Estimated by a model fitted to DFT

Q: What does estimated r2SCAN+rVV10 give for cubic potassium hexafluorosilicate (111)/trigonal MgO2H2(0001)?
A: The work of interfacial separation is 0.41 J/m^2.

Q: What does estimated r2SCAN+rVV10 give for cubic HfRu(110)/C15 NdPt2(100)?
A: The work of interfacial separation is 3.66 J/m^2.